A fitted model's guesses for materials that may not exist.

With ML-HSE06, we obtain for the (010) surface plane of AgTaO3 (silver tantalate) in Pnma, No. 62 (from the bulk band edges) an ionization potential of 6.46 eV. With ML-r2SCAN, we obtain for Mg4P6ON12 in I-43m, No. 217 a hole effective mass m_p* of 3.9 m₀.